Estimated by a model fitted to DFT

W(110)/wurtzite-type BeO(112̄0) stack by surrogate r²SCAN+rVV10 (remark: this method failed a lab check: a work of adhesion's change between two substrates) -> separation work 1.4 J m⁻²
TaN(101̄1) [P6̄m2] grown on β-Mo₂N(001) by surrogate r²SCAN+rVV10 -> ideal work of separation (W_sep) 4 J m⁻²